Task: estimate the ML-DFT (r2SCAN) result for orthorhombic AlTe₂ (100) [Pnnm].
Answer: vacuum work function 5.1 eV

Task: estimate the ML-DFT (r2SCAN) result for monoclinic Pr₂CuC₂ (103̄) [C2/m].
Answer: vacuum work function 2.8 eV